Machine-learning estimates, not calculations

monoclinic HfO2, interstitial O beside substitutional Al on the Hf sublattice
functional: ML-HSE06
remark: shallow levels aren't counted
location of ε(+2/+1) above the valence band edge: 0.38 eV